Machine-learning estimates, not calculations

Within estimated HSE06, Cu replacing a Hf atom paired with a vacant Hf site in m-HfO2 is found to have a binding energy of the -2 complex of 1.24 eV.
One W atom in place of a host Al atom in the first coordination shell of Ca occupying one Al site in wurtzite AlN was studied in surrogate HSE06, where its binding energy when E_F lies at mid-gap equals 0.87 eV.
Within ML-estimated r2SCAN, migration of interstitial Pt in LiTaO3 (space group R3c) (rhombohedral, charge +2) is found to have a diffusion barrier of 2.18 eV.
The Hf-on-Ge substitution next to Mg on the Ge sublattice in quartz-type GeO2 was studied in surrogate HSE06, where its binding energy of the neutral pair equals 0.96 eV.